C₆H₃O₂NCl₂ (No. 2) | ML-r2SCAN+rVV10 | mean electron effective mass 5 m_e
Mo₅Si₃/β-Ga₂O₃ (-201) | ML-r2SCAN with HSE06 band edges (remark: this method failed a lab check) | electron barrier 0.1 eV